Predictions of a model fitted to DFT for known or invented materials

1. V3Pd/GaN (10-10) Schottky contact: ML-r²SCAN interface energy 1.34 J/m²
2. LaPt2/InAs (100) Schottky contact: ML-r²SCAN interface energy 0.11 J/m²
3. Ru2Si/CdTe (110) Schottky contact: ML-r²SCAN interface energy 1.32 J/m²
4. Mo3Ge/Cd2SeTe (001) Schottky contact: ML-r²SCAN interface energy 1.42 J/m²
5. LaRh3/AlAs (110) Schottky contact: ML-r²SCAN interface energy -0.18 J/m²
6. NbIr/AlN (0001) Schottky contact: ML-r²SCAN interface energy 2.13 J/m²
7. WGe2/Ge (110) Schottky contact: ML-r²SCAN interface energy 1.15 J/m²
8. RhPb/β-Ga2O3 (001) Schottky contact: ML-r²SCAN interface energy 1.34 J/m²
9. TiCr2 on InAs(001): ML-r²SCAN interface energy 0.28 J/m²
10. Ag3Sn/3C-SiC (100) Schottky contact: ML-r²SCAN interface energy 1.76 J/m²
11. YPt2/CdSe (0001) Schottky contact: ML-r²SCAN interface energy -0.14 J/m²
12. VNi3 on α-Ga2O3(11-20): ML-r²SCAN interface energy -0.05 J/m²
13. LaS/CdSe (0001) Schottky contact: ML-r²SCAN interface energy -0.64 J/m²
14. YIr/InAlAs2 (001) Schottky contact: ML-r²SCAN interface energy -0.26 J/m²
15. TaCr2/InAlAs2 (001) Schottky contact: ML-r²SCAN interface energy 1.00 J/m²
16. Pt3Pb/O-terminated diamond (100) Schottky contact: ML-r²SCAN interface energy -0.62 J/m²
17. HfIr3 on diamond(110): ML-r²SCAN interface energy 4.25 J/m²
18. Ag on AlGaAs2(001): ML-r²SCAN interface energy 0.93 J/m²
19. TiCu/GaN (10-10) Schottky contact: ML-r²SCAN interface energy -0.55 J/m²
20. Ni2Ge/Si (111) Schottky contact: ML-r²SCAN interface energy 0.07 J/m²
21. Tl/Ga2AsSb (001) Schottky contact: ML-r²SCAN interface energy 0.54 J/m²
22. AuAl2/GaN (10-10) Schottky contact: ML-r²SCAN interface energy 0.78 J/m²
23. NbS/Si (110) Schottky contact: ML-r²SCAN interface energy 0.63 J/m²
24. Nb3Ga2 on GaN(000-1): ML-r²SCAN interface energy 1.65 J/m²